Machine-learned estimates follow: all values approximate what the named method would give, and none is a calculation or measurement. Some random noise has been added.

We report the ML-predicted HSE06 hybrid DFT pair binding energy (neutral defects, energy released on pairing) for Fe at an interstitial site adjacent to N at an interstitial site in indium gallium zinc oxide (P2/m, long-range-ordered alloy) as about 3.2 eV.
If you need the E_bind (energy released on pairing) for neutral defects for a pair made of a substitutional B impurity at the Si site and interstitial Nb in zinc-blende Si0.5Ge0.5 (F-43m, no. 216, chemically ordered alloy), ML-predicted HSE06 hybrid DFT gives about 1.59 eV.
ML-predicted HSE06 hybrid DFT predicts the pairing energy (neutral pair from neutral constituents, > 0 is attractive) for Fe on Zr's site next to interstitial Zn in monoclinic ZrO2 (P21/c) to be about 5.42 eV.
The value we adopt for the ML-predicted HSE06 hybrid DFT total neutral-cluster binding energy of a vacant site bordered by three As and one Si in substitutional positions in diamond-cubic Ge is 4.4 eV.
For Se occupying one Si site at the interface between BeAu and Si(111) (remark: an idealized interface), the ML-predicted r2SCAN meta-GGA bulk-to-interface transfer energy (dopant energy at the best interface site minus that in the semiconductor) is -1.7 eV.
What does ML-predicted r2SCAN+rVV10 give for the work of separation after relaxation of LaAlO3(10-14) coated with W(110), with 7.4 atoms of B per square nanometre at the boundary (remark: this method failed a lab check: a work of adhesion's change between two substrates)? 1.91 J/m^2.
Method: ML-predicted r2SCAN meta-GGA; property: segregation energy (energy change on moving the dopant from inside the semiconductor to its most stable interface site); structure: the Cu_i defect at the buried interface of Er3Si5-covered Ge(001) (remark: an idealized interface); value: -2.35 eV.
Result for a complex of a W interstitial defect and C on the Al site in zinc-blende AlAs, ML-predicted HSE06 hybrid DFT level, pair binding energy for neutral pair from neutral constituents (positive means attraction): about 3.2 eV.
Note that the ML-predicted HSE06 hybrid DFT binding energy Eb (neutral defects, positive if bound) for the (N_{O}–Sr_{Ti}) defect complex in rutile titanium dioxide is about 1.3 eV.
We consider a pair made of interstitial zirconium and substitutional bismuth on the hafnium site in monoclinic ordered Hf0.5Zr0.5O2 (Pc, ordered alloy), for which the ML-predicted HSE06 hybrid DFT binding energy (positive if they attract) (between neutral defects) is 2.46 eV.
ML-predicted r2SCAN meta-GGA puts the segregation energy per dopant atom for an interstitial S atom sitting between the HfRu film and the Si(110) surface (remark: an idealized interface) at -3.53 eV.
Modelling an extra Fe atom between lattice sites placed at the HfSi (FeB type)-on-Ge(110) interface (remark: an idealized interface) with ML-predicted r2SCAN meta-GGA, one finds that the interfacial segregation energy (energy at the preferred interface site, taking the semiconductor interior as zero) is -3.32 eV.
What does ML-predicted r2SCAN meta-GGA give for the relaxed separation energy per unit area of Ag(001) on ZrN(001) with 6.7 atoms/nm² of H between them (remark: not checked against measurements)? about 1.2 J/m^2.
Note on the N_i-Sb_P complex in indium phosphide: complex binding energy for neutral defects (isolated defects minus complex) with ML-predicted HSE06 hybrid DFT is about 0.21 eV.
